Learned estimates of DFT results

triclinic CrCo<sub>5</sub>NiGeBiO<sub>17</sub>(100) slab (P-1, #2); ML-r²SCAN+U+rVV10; ionization energy 6.9 eV
tetragonal Nb<sub>2</sub>V<sub>4</sub>Au<sub>3</sub>C<sub>3</sub> (P-4m2, #115); ML-DFT (r2SCAN); ΔH<sub>f</sub> -0.4 eV per atom